In place of calculations or measurements, all entries below give a machine-learned model's estimate of what the named method would yield. Some random noise has been added.

Note on the Mg-O pair (Mg_Si–O_Ge) in zincblende SiGe (alloy in an ordered configuration): E_bind (neutral pair from neutral constituents, > 0 is attractive) with surrogate HSE06 is 2.30 eV.
The surrogate HSE06 functional places the interstitial trapping energy for an interstitial Au atom held at the vacancy-dopant cluster C4V in diamond-cubic Ge (#227) (remark: all defects neutral) at 3.7 eV.
Using surrogate HSE06, we find that the association energy (isolated defects minus complex) for neutral pair from neutral constituents for the S–Zn complex (Sᵢ–Zn_Si) in zinc blende SiGe (ordered alloy) is 0.91 eV.
In the surrogate HSE06 description of a lanthanum–fluorine defect pair (La_Si–Fᵢ) in diamond cubic Si (Fd-3m, cubic), the binding energy of the complex (positive if bound) for neutral defects is about 2.2 eV.
